Learned estimates of DFT results for possibly hypothetical materials (not calculations).

Formula	Space group	Method	Spectral width of the indefinite-permittivity range [eV]
MgCuGe₄	R3̄m	ML-DFT (r2SCAN)	0.00
LaMgCo	I4/mcm	ML-DFT (r2SCAN)	0.00
YIr₂In₃	P6/mmm	ML-DFT (r2SCAN)	0.00
BaCa₁₂	I4/mmm	ML-DFT (r2SCAN)	0.00
In₂TeS	I4₁/amd	ML-r2SCAN+rVV10	0.00
TaMn₆ClN₂	P4/mmm	ML-DFT (r2SCAN)	0.00
Y₃IrIn₃Si₂	P6̄2m	ML-DFT (r2SCAN)	0.00
PtNi₇As₂	I4/mmm	ML-DFT (r2SCAN)	0.00
Au2AsS	R-3m	ML-DFT (r2SCAN)	0.00
Ta₁₃Ru₃	Amm2	ML-DFT (r2SCAN)	0.00
Rh₄GaSb	Cmcm	ML-DFT (r2SCAN)	0.00
Mo₂ScGa₅	Cmmm	ML-DFT (r2SCAN)	0.00
YIr6Ge4	P-6m2	ML-DFT (r2SCAN)	0.00
Y₂GaSn	P2₁/m	ML-DFT (r2SCAN)	0.00
Ba2Pt4ZnGe3	P-4m2	ML-DFT (r2SCAN)	0.00
AlAu₈Cd₂	C2/m	ML-DFT (r2SCAN)	0.00
Rh₂OAl	I4/mmm	ML-DFT (r2SCAN)	0.05
LaPtTa	I4₁md	ML-DFT (r2SCAN)	0.00
Rh₅As₂Te₂	C2/m	ML-DFT (r2SCAN)	0.00
SrRuGa5	P4/mmm	ML-DFT (r2SCAN)	0.00
Zn₃Pd₅Ag	P6₃/mcm	ML-DFT (r2SCAN)	0.00
Mg₃Pt₁₂In	C2/c	ML-DFT (r2SCAN)	0.00
Nb₃Co₄Pt₂Rh₉	Pmn2₁	ML-DFT (r2SCAN)	0.00
LaIrSn₃	Pmn2₁	ML-DFT (r2SCAN)	0.00
MgYSb	I4/mmm	ML-r2SCAN+rVV10	0.07
Be₇Tc	C2/m	ML-DFT (r2SCAN)	0.00
LaSr2Mg	P3m1	ML-DFT (r2SCAN)	0.00
LaSc2Ga3Co3	Pmmn	ML-DFT (r2SCAN)	0.00
Hf₃Zr₆Zn₂Rh₂N₂	C2/m	ML-DFT (r2SCAN)	0.00
Y₂ScZn	Imm2	ML-DFT (r2SCAN)	0.00
Sr₂RhO₄	I4/mmm	ML-DFT (r2SCAN)	0.89
Zn2WPt	P4/mmm	ML-DFT (r2SCAN)	0.00